Surrogate-model predictions

When a complex of a single C atom replacing O and a single O interstitial at nearest-neighbour separation in rock-salt MgO is calculated with surrogate HSE06, the binding energy (positive if they attract) (C_O(-2) + O_i(-2) → C_O–O_i(-4)) is -1.01 eV.
When N on Ge's site next to a vacancy of Ge in zinc-blende SiGe (F-43m) (an ordered alloy) is calculated with surrogate HSE06, the binding energy (Fermi level at the conduction band's bottom) is 0.69 eV.
We ran estimated HSE06 on a H interstitial beside Mo replacing a Ga atom in wurtzite GaN (remark: shallow levels aren't counted) and found that its +2/+1 ionization level above the VBM is 1.71 eV.
We ran surrogate HSE06 on the C_O-Mo_Ga pair in β-Ga2O3 and found that its binding energy (positive if they attract) (C_O(+2) + Mo_Ga(+1) → C_O–Mo_Ga(+3)) is -0.03 eV.
We ran ML-HSE06 on a complex of Cu at an interstitial site and Ca on the In sublattice at nearest-neighbour separation in bixbyite In2O3 (remark: shallow levels aren't counted) and found that its energy of the +1/0 transition above the valence band top is 1.95 eV.
When a Ti atom occupying a Hf site beside a Hf_O substitution in monoclinic HfO2 (P21/c) is calculated with estimated HSE06 (remark: shallow levels aren't counted), the transition level above valence band (+3/+2) is 3 eV.
When substitutional Se on the N sublattice next to a Ni_i interstitial in cubic BN is calculated with estimated HSE06 (remark: shallow levels aren't counted), the +3/+2 level relative to the VBM is 0.13 eV.
We ran ML-predicted HSE06 on the Al_O-F_i complex in α-Al2O3 and found that its fixed-charge binding energy for Al_O(+1) + F_i(-1) → Al_O–F_i(0) is 2.07 eV.